These calculated values have been blurred a little, so none is exact

compound  symmetry  case  functional  remark  result
monoclinic HfO2  -  F at the O position adjacent to an O vacancy  approximate DFT-HSE06  -  binding energy Eb (Fermi level at the host's own trapped hole's level, positive if bound) -0.41 eV
monoclinic ZrO2  -  Ge at the Zr position adjacent to Sc at the Zr position  approximate DFT-HSE06  -  binding energy Eb (Ge_{Zr} (q = 0) + Sc_{Zr} (q = 0) ⇌ (Ge_{Zr}–Sc_{Zr}) (q = 0), positive if bound) 0.31 eV
periclase (MgO)  -  Na at the Mg position adjacent to an O vacancy  approximate DFT-HSE06  -  binding energy Eb (EF at the CBM, positive if bound) 0.28 eV
quartz (SiO2)  P3221  Al at the Si position adjacent to a Cu interstitial  approximate DFT-HSE06  -  binding energy Eb (Al_{Si} (q = -1) + Cu_{i} (q = +2) ⇌ (Al_{Si}–Cu_{i}) (q = +1), positive if bound) 3.03 eV
wurtzite AlN  -  C at the N position adjacent to S at the N position  approximate DFT-HSE06  -  binding energy Eb (EF at midgap, positive if bound) 0.33 eV
4H-SiC  P63mc  Ge at the Si position adjacent to a native C interstitial  approximate DFT-HSE06  -  binding energy Eb (Ge_{Si} (q = 0) + C_{i} (q = -1) ⇌ (Ge_{Si}–C_{i}) (q = -1), positive if bound) -0.55 eV
A-type La2O3  -  F at the O position adjacent to Y at the La position  approximate DFT-HSE06  a level of F_O(0) may be missing  binding energy Eb (neutral pair from neutral constituents, positive if bound) -0.01 eV
diamond cubic Si  -  Ge substitutional adjacent to a S substitutional  approximate DFT-HSE06  -  binding energy Eb (Ge_{Si} (q = 0) + S_{Si} (q = 0) ⇌ (Ge_{Si}–S_{Si}) (q = 0), positive if bound) -0.01 eV
wurtzite ZnO  P63mc  Na at the Zn position adjacent to S at the O position  approximate DFT-HSE06  a level of Na_Zn may be missing; the host may rearrange around S_O(+2)  binding energy Eb (Na_{Zn} (q = -1) + S_{O} (q = +2) + 2 h⁺ ⇌ (Na_{Zn}–S_{O}) (q = +3), positive if bound) 2.97 eV
bixbyite In2O3  Ia-3  Al at the In position adjacent to Mg at the In position  approximate DFT-HSE06  -  binding energy Eb (EF at the CBM, positive if bound) -0.14 eV
β-Ga2O3  C2/m  Zn at the Ga position adjacent to an O vacancy  approximate DFT-HSE06  -  binding energy Eb (neutral pair from neutral constituents, positive if bound) 2.6 eV
HfSiO4  I41/amd  N at the O position adjacent to N at the O position  approximate DFT-HSE06  -  binding energy Eb (N_{O} (q = 0) + N_{O} (q = +1) ⇌ (N_{O}–N_{O}) (q = +1), positive if bound) 2.69 eV